Calculated results with some random noise added

approximate HSE06 run on monoclinic HfO2 in P21/c, S on O's site next to interstitial N (remark: S_O–N_i(0) can rearrange into a lower defect; S_O–N_i can rearrange into a lower defect; N_i can rearrange into a lower defect; a level of S_O–N_i may be missing) finished: binding energy Eb (neutral defects, > 0 is attractive) = -0.06 eV
approximate HSE06 run on ordered Hf₀.₅Zr₀.₅O₂ in Pc, No. 7, C at the O position next to Ga at the Hf position (CO–GaHf), ordered alloy phase (remark: the host may rearrange around C_O(+4)) finished: binding energy Eb ((C_O–Ga_Hf)••• from C_O•••• + Ga_Hf′, > 0 is attractive) = 2.89 eV